Machine-learning estimates, not calculations

ML-r²SCAN+rVV10 predicts that the TaAs (103)/MnAs (10-10) interface has a work per unit area to separate the interface into two free surfaces of 1.3 J/m^2.
ML-r²SCAN+rVV10 predicts that the Sr<sub>3</sub>GeO (100)/Y<sub>3</sub>TaO<sub>7</sub> (100) interface has a work per unit area to separate the interface into two free surfaces of 1.7 J/m^2.